Machine-learning estimates, not calculations

Crystal	Space group	Case	Functional	Remark	Result
diamond	-	S atom at an interstitial site in the +2 charge state	ML-predicted r2SCAN	-	diffusion barrier 4 eV
HfZrO4	Pc	Be at a site normally held by Zr and Ga on the Zr sublattice on neighbouring sites, an ordered alloy	ML-HSE06	shallow levels aren't counted	ε(-1/-3) referenced to the valence band edge 1.75 eV
AlN	P63mc	As hopping via vacancies, wurtzite, on N's site, paired with a vacancy of N, charge +3	surrogate HSE06	-	kinetic barrier to long-range diffusion 3.58 eV
zinc-blende InP	-	substitutional Al on the In sublattice next to Li substituting for In	ML-estimated HSE06	-	binding energy for all-neutral constituents 0.09 eV